Estimated by a model fitted to DFT

surrogate r2SCAN+rVV10 run on film of C2/m Nb6C5(110) on Pmmn Cu3Al(021) finished: work of separation = 3.22 J/m²
surrogate r2SCAN+rVV10 run on Al(111)/Ti-terminated 211 MAX-structured Ti2AlC(0001) (remark: this method has passed no lab check, and failed one on pairs that react) finished: work of separation = 3.74 J/m²
surrogate r2SCAN+rVV10 run on film of Pnma Pt3Ge2(100) on R-3m RbNdSe2(10-14) (remark: this method failed a lab check: work of separation) finished: work of separation = 1.1 J/m²
surrogate r2SCAN+rVV10 run on Rh(001)/B-type pentoxide-structured Ta2O5(110) (remark: this method failed a lab check: a work of adhesion's change between two substrates) finished: work of separation = 1.52 J/m²
surrogate r2SCAN+rVV10 run on film of P6_3/mmc Cd(0001) on Pm-3m MgPd(111) finished: work of separation = 2.2 J/m²
surrogate r2SCAN+rVV10 run on film of Fd-3m ZrW2(110) on Fm-3m ZrB12(100) finished: work of separation = 5.6 J/m²
surrogate r2SCAN+rVV10 run on film of P6_3/mmc TiSe(10-10) on Cmcm ZrSi(010) finished: work of separation = 1.22 J/m²
surrogate r2SCAN+rVV10 run on Fd-3m YIr2(110) on P63mc AlN(11-20) (remark: this method failed a lab check: work of separation) finished: work of separation = 2.32 J/m²
surrogate r2SCAN+rVV10 run on film of P6_3/mmc Zn(0001) on P6_3mc Ru7B3(11-20) finished: work of separation = 3.6 J/m²
surrogate r2SCAN+rVV10 run on Zr(0001)/Zr-terminated orthorhombic perovskite-structured SrZrO3(010) (remark: this method failed a lab check: a work of adhesion's change between two substrates) finished: work of separation = 2.06 J/m²
surrogate r2SCAN+rVV10 run on film of F-43m ZrCoBi(100) on P4/nmm BiOCl(001) finished: work of separation = 0.73 J/m²
surrogate r2SCAN+rVV10 run on Os(0001)/γ-LiAlO2-structured LiAlO2(100) (remark: this method failed a lab check: a work of adhesion's change between two substrates) finished: work of separation = 0.69 J/m²
surrogate r2SCAN+rVV10 run on film of Pm-3m ScPd3(110) on Pm-3m TiIr3(110) finished: work of separation = 5.57 J/m²
surrogate r2SCAN+rVV10 run on film of Fm-3m HfB12(111) on Fd-3m YPt2(111) finished: work of separation = 5.08 J/m²
surrogate r2SCAN+rVV10 run on Pnnm CuSe2(101) on P4/nmm SnO(001) (remark: this method failed a lab check: work of separation) finished: work of separation = 0.27 J/m²
surrogate r2SCAN+rVV10 run on Hf(0001) on Al-ended Ti2AlC(0001) (211 MAX structure) (remark: this method has passed no lab check, and failed one on pairs that react) finished: work of separation = 3.53 J/m²
surrogate r2SCAN+rVV10 run on film of Pnma TiB(001) on P6_3/mmc Pt2B(0001) finished: work of separation = 4.29 J/m²
surrogate r2SCAN+rVV10 run on film of Pm-3m TiRe(111) on R-3m RbSmSe2(0001) (remark: this method failed a lab check: work of separation) finished: work of separation = 0.69 J/m²
surrogate r2SCAN+rVV10 run on film of Pn-3m Ag2O(110) on F-43m AlAs(110) finished: work of separation = 2.21 J/m²
surrogate r2SCAN+rVV10 run on Ti(0001) on In2O3(01−12) (corundum structure) (remark: this method failed a lab check: a work of adhesion's change between two substrates) finished: work of separation = 4.98 J/m²
surrogate r2SCAN+rVV10 run on film of Cmcm NiB(110) on I4/mmm PbF4(001) (remark: this method failed a lab check: work of separation) finished: work of separation = 2.43 J/m²
surrogate r2SCAN+rVV10 run on P63/mmc Pt2Si3(10-10) on I41/a SrZnF4(001) (remark: this method failed a lab check: work of separation) finished: work of separation = 0.62 J/m²
surrogate r2SCAN+rVV10 run on film of P6_3/mmc C(0001) on Fm-3m PbS(100) (remark: this method failed a lab check: work of separation) finished: work of separation = 0.36 J/m²
surrogate r2SCAN+rVV10 run on film of Cmcm TiSi2(010) on Pm-3m TlCl(110) (remark: this method failed a lab check: work of separation) finished: work of separation = 1.02 J/m²
surrogate r2SCAN+rVV10 run on Na(110)/V-terminated A15-structured V3Si(001) (remark: this method has passed no lab check, and failed one on pairs that react) finished: work of separation = 1.13 J/m²
surrogate r2SCAN+rVV10 run on P-31m Ta2N(0001) on Fm-3m ZrB12(111) finished: work of separation = 8.8 J/m²
surrogate r2SCAN+rVV10 run on film of Pm-3m YbIn(110) on Pnma IrSi(010) finished: work of separation = 2.86 J/m²
surrogate r2SCAN+rVV10 run on film of R-3c TeO3(01-12) on R-3m Ge4As2Te7(0001) finished: work of separation = 1.13 J/m²
surrogate r2SCAN+rVV10 run on film of Fd-3m C(110) on Fm-3m PbF2(110) finished: work of separation = 0.56 J/m²
surrogate r2SCAN+rVV10 run on film of Fm-3m Co2MnSn(100) on Fm-3m TiC(100) finished: work of separation = 4.57 J/m²
surrogate r2SCAN+rVV10 run on film of P4/mmm PdHg(110) on P6_3/mcm Ti5Si3(0001) finished: work of separation = 2.97 J/m²
surrogate r2SCAN+rVV10 run on Pnma TiSi(210) on Cmcm BaPd(010) finished: work of separation = 1.33 J/m²